# Predictions of a model fitted to DFT for possibly hypothetical materials (not first-principles results)

Ca₃V/amorphous ZrO₂ stack / ML-DFT-r2SCAN (remark: a learned potential made the glass) / rigid work of separation 3.5 J/m²
crystalline W3YN4 on amorphous ZrO2 / ML-DFT-r2SCAN (remark: a learned potential made the glass) / rigid work of separation 2.3 J/m²
Zn₃Pt/amorphous SiO₂ stack / ML-DFT-r2SCAN (remark: a learned potential made the glass) / rigid work of separation 0.3 J/m²
crystalline ZnWN₂/amorphous ZrO₂ stack, interfacial oxygen 7 nm⁻² / ML-DFT-r2SCAN (remark: a learned potential made the glass) / rigid work of separation 3.9 J/m²
Pd₃Tc/amorphous ZrO₂ stack / ML-DFT-r2SCAN (remark: a learned potential made the glass) / rigid work of separation 1.4 J/m²
Pt₃Co/amorphous HfSiO₄ stack, interfacial oxygen 4.5 nm⁻² / ML-DFT-r2SCAN (remark: a learned potential made the glass) / rigid work of separation 1.2 J/m²
crystalline HfTa/amorphous ZrO₂ stack, interfacial oxygen 2 nm⁻² / ML-DFT-r2SCAN (remark: a learned potential made the glass) / rigid work of separation 4.0 J/m²
Fe3Bi on amorphous HfO2 / ML-DFT-r2SCAN (remark: a learned potential made the glass) / rigid work of separation 0.2 J/m²
crystalline Lu3Cr on amorphous Al2O3 with 7 O/nm² between them / ML-DFT-r2SCAN (remark: a learned potential made the glass) / rigid work of separation 3.3 J/m²
crystalline NbC/amorphous HfSiO₄ stack / ML-DFT-r2SCAN (remark: a learned potential made the glass) / rigid work of separation 1.1 J/m²
crystalline Mo₃NbN₄/amorphous HfSiO₄ stack, interfacial oxygen 2 nm⁻² / ML-DFT-r2SCAN (remark: a learned potential made the glass) / rigid work of separation 2.1 J/m²
crystalline Ni₃Ru/amorphous ZrO₂ stack / ML-DFT-r2SCAN (remark: a learned potential made the glass) / rigid work of separation 1.6 J/m²